# ML estimates for real and hypothetical materials

ML-r²SCAN and HSE06 gives Cs2As2O5 [P1] a static k value of 7.
ML-r²SCAN and r²SCAN+rVV10 predicts that TiZr2O6 [P42/mnm] has a static k value of 69.
ML-r²SCAN and r²SCAN+rVV10 gives Hg3Te2Se [C2] a static k value of 24.
ML-r²SCAN+U gives MoPr2O6 [C2/c] a static k value of 17.
ML-r²SCAN+rVV10 predicts that HgCs3Br5 [Pbca] has a static k value of 7.
ML-r²SCAN+rVV10 predicts that Bi3NaTe5 [C2/m] has a static k value of 79.
ML-DFT-r2SCAN gives KBa5Ti5NbO18 [Pmmm] a static k value of 131.
ML-r²SCAN+U+rVV10 and HSE06 gives V3Mg5O8 [Cmcm] a static k value of 10.
ML-r²SCAN and r²SCAN+rVV10 gives Rh2FeS4 [Fd-3m] a static k value of 17.
ML-r²SCAN and r²SCAN+rVV10 gives MnHf6Ca2Ba9S24 [Cmmm] a static k value of 31.
ML-DFT-r2SCAN predicts that Mg2NiN2 [I4/mmm] has a static k value of 15.
ML-r²SCAN+U and HSE06 gives WInMg2O6 [C2/m] a static k value of 20.
ML-DFT-r2SCAN predicts that HoLiCSO6 [P1] has a static k value of 8.
ML-DFT-r2SCAN predicts that V5Cu2Sb15Os3 [P-1] has a static k value of 41.
ML-r²SCAN and r²SCAN+rVV10 predicts that In7Mg2NaTe5S8 [Imm2] has a static k value of 11.
ML-DFT-r2SCAN gives CuEr2BaO5 [P4/n] a static k value of 19.
ML-DFT-HSE06 gives CsMg4Si2SbTe9 [P1] a static k value of 10.
ML-r²SCAN+U and HSE06 gives AlGdSiO [R-3m] a static k value of 21.
ML-DFT-r2SCAN gives Mg3CaO4 [Pm-3m] a static k value of 17.
ML-DFT-r2SCAN predicts that GdTa3Bi2O12 [C2/c] has a static k value of 49.
ML-r²SCAN+U and HSE06 gives FeCa3AsO7 [I4mm] a static k value of 24.
ML-r²SCANh gives TaCu2AgS4 [P-42m] a static k value of 5.3.
ML-r²SCAN+U and HSE06 predicts that VPtO4 [P-421m] has a static k value of 26.
ML-r²SCAN+U, with HSE06's ε∞ predicts that Sr2FeO6H6 [P21/c] has a static k value of 13.
ML-r²SCAN and r²SCAN+rVV10 gives AlSiS [R3c] a static k value of 8.
ML-DFT-r2SCAN gives BiGdSr2O6 [R-3] a static k value of 22.
ML-r²SCAN+U and HSE06 gives ScTi2Si2AgO9 [Cm] a static k value of 14.
ML-DFT-r2SCAN gives ordered Hg0.5Zn0.5O [R-3m] a static k value of 11.
ML-r²SCAN+U and HSE06 predicts that PtCs2F6 [P-6m2] has a static k value of 5.1.
ML-DFT-r2SCAN predicts that Ca3PN [Pm-3m] has a static k value of 41.
ML-DFT-r2SCAN predicts that TiCaGe2O7 [P-1] has a static k value of 19.
ML-r²SCANh predicts that Hf3Nb2Sb2PbO16 [P21/m] has a static k value of 40.